Machine-learning estimates, not calculations

Calculations on Mg on C's site next to Te on C's site in diamond with surrogate HSE06 yield a reaction energy gain for Mg_C(-2) + Te_C(0) → Mg_C–Te_C(-2) of 2.16 eV.

Calculations on Al on Ge's site next to interstitial vanadium (V, which isn't a vacancy) in rutile GeO2 (P42/mnm) with ML-HSE yield a binding energy E_b for E_F at the VBM (energy released on pairing) of 1.38 eV.

With estimated HSE06, we obtain for the first-neighbour pair formed by substitutional Hf on the Ga site and one Fe atom in place of a host Ga atom in wurtzite GaN a binding energy with pair and constituents neutral of 1.14 eV.

Calculations on Mo occupying one B site and the Cu_B substitutional defect on neighbouring sites in hexagonal BN with ML-predicted HSE06 yield an energy gain upon Cu_B(-1) + Mo_B(+1) → Cu_B–Mo_B(0) of 2.26 eV.

Calculations on Be replacing an Al atom beside As replacing a N atom in wurtzite AlN with ML-HSE06 yield a binding energy with pair and constituents neutral of 1.89 eV.

With ML-HSE06, we obtain for a complex of sodium substituting for zinc and phosphorus in place of one oxygen atom in wurtzite ZnO a binding energy of the neutral pair of 1.76 eV.

Calculations on Y on Cu's site next to interstitial N in cuprite Cu2O with ML-estimated HSE06 yield a fixed-charge binding energy (q = +1) of 1.88 eV.

With ML-estimated HSE06, we obtain for the W_Hf-Be_i pair in ferroelectric orthorhombic HfO2 a binding energy (positive if they attract) (Fermi level at mid-gap) of 0.02 eV.

With ML-predicted HSE06, we obtain for the N_i-Na_i pair in germanium a binding energy (positive if they attract) (Fermi level at the valence band's top) of 0.27 eV.

With ML-predicted HSE06, we obtain for a nearest-neighbor pair of substitutional tantalum on the gallium sublattice and a P_In substitution in CuAu-I ordered InGaAs2 (an ordered alloy) an energy released by the reaction P_In(0) + Ta_Ga(+1) → P_In–Ta_Ga(+1) of 0.45 eV.

Calculations on the first-neighbour pair formed by one Re atom in place of a host W atom and one La atom in place of a host W atom in tungstenite (WS2) (P63/mmc) with surrogate HSE06 yield a pair binding energy at total charge 0 of 0.64 eV.

Calculations on B on Si's site next to interstitial N in silicon with estimated HSE06 yield a binding energy evaluated at the valence band's top of 1.24 eV.

Calculations on a Mn_Zr substitution beside La replacing a Si atom in zircon (ZrSiO4) with ML-predicted HSE06 yield an energy released by the reaction La_Si(+1) + Mn_Zr(+1) → La_Si–Mn_Zr(+2) of 0.65 eV.

Calculations on La on In's site next to interstitial F in bixbyite In2O3 with ML-estimated HSE06 yield a reaction energy gain for La_In(0) + F_i(0) → La_In–F_i(0) of 0.57 eV.

Calculations on Ge occupying one Ga site in the first coordination shell of La occupying one Ga site in cubic GaP with ML-HSE06 yield an energy released by the reaction Ge_Ga(+1) + La_Ga(0) → Ge_Ga–La_Ga(+1) of 0.09 eV.

With ML-HSE06, we obtain for a complex of substitutional W on the Hf site and In at a site normally held by Hf at nearest-neighbour separation in Hf0.5Zr0.5O2 in hafnia's polar orthorhombic form, with Hf and Zr in alternate (001) planes a binding energy for E_F pinned at the host's own trapped hole's level of 0.06 eV.

Calculations on Ta on Si's site next to a vacancy of Hf in hafnon (HfSiO4) with ML-HSE06 yield a binding energy of the pair in charge state -3 of 2.15 eV.

With estimated HSE06, we obtain for the nearest-neighbour pair of Ga at a site normally held by O and one N atom in place of a host O atom in sinoite (Si2N2O) an energy lowering upon pairing, Ga_O(+2) + N_O(0) → Ga_O–N_O(+2) of 1.86 eV.

With ML-predicted DFT-HSE06, we obtain for a pair made of the vanadium interstitial and a vacancy on the Se sublattice in 2H-WSe$_2$ (No. 194) a binding energy E$_b$ for neutral defects (isolated defects minus complex) of 1.97 eV.

Calculations on a complex of indium on the gallium site and strontium at a gallium site in β-Ga2O3 with ML-HSE06 yield a binding energy (positive if they attract) (In_Ga(0) + Sr_Ga(0) → In_Ga–Sr_Ga(0)) of 0 eV.

Calculations on Be on La's site next to Sr on La's site in rhombohedral LaAlO3 with ML-estimated HSE06 yield a binding energy (positive if they attract) (Be_La(-1) + Sr_La(-1) → Be_La–Sr_La(-2)) of 0.02 eV.

Calculations on an extra N atom between lattice sites paired with a single Ga atom replacing Si at nearest-neighbour distance in 4H-SiC with estimated HSE06 yield an equilibrium binding energy at the valence band's top of 1.15 eV.

Calculations on Be at a site normally held by Si immediately neighbouring the N monovacancy in beta-Si3N4 with estimated HSE06 yield a complex binding energy, Be_Si(-2) + v_N(0) → Be_Si–v_N(-2) of 1.08 eV.

With ML-HSE06, we obtain for Ag substituting for La next to Sc on the La site in hexagonal La2O3 a binding energy (positive if they attract) (Ag_La(-2) + Sc_La(-1) → Ag_La–Sc_La(-3)) of 0.03 eV.